Surrogate-model predictions

Q: What does surrogate HSE06 give for Ag on In's site next to interstitial H in c-In2O3?
A: The binding energy with pair and constituents neutral is 2.39 eV.

Q: What does surrogate r2SCAN give for interstitial Cr in charge state +2 in Al2O3 in R-3c (corundum)?
A: The migration energy is 3.87 eV.

Task: estimate the ML-estimated r2SCAN result for migration of interstitial F in GaSb in F-43m (zinc-blende, charge -1).
Answer: activation energy for migration 0.93 eV

Q: What does estimated HSE06 give for the first-neighbour pair formed by Sb occupying one Be site and substitutional Cl on the O site in alpha-BeO?
A: The binding energy associated with Cl_O(+1) + Sb_Be(-1) → Cl_O–Sb_Be(0) is 1.89 eV.